Neural-network predictions for materials that may not exist (not calculations)

Within ML-r2SCAN+rVV10 with HSE06 band edges, 1L-SnS2/Td-WTe2 (remark: this method failed a lab check) is found to have an n-type Schottky barrier height of 0.26 eV. monolayer ZrNCl on Rh(111) was studied in ML-r2SCAN+rVV10 with HSE06 band edges (remark: this method failed a lab check), where its n-type Schottky barrier height equals 0.25 eV.